Surrogate-model predictions

surrogate r2SCAN+rVV10 run on P6_3cm YInO3(10-10) on top of Pm-3m CsPbCl3(100) finished: interface separation energy = 0.89 J m-2
surrogate r2SCAN+rVV10 run on Fm-3m ZrN(100) on top of Fm-3m Ir2P(111) finished: interface separation energy = 3.19 J m-2
surrogate r2SCAN+rVV10 run on P6_3mc CuI(0001)B on top of P6_3/mmc Li3P(0001) finished: interface separation energy = 0.29 J m-2
surrogate r2SCAN+rVV10 run on Fm-3m Co2MnAl(111) on top of Fm-3m Ag(111) finished: interface separation energy = 2.87 J m-2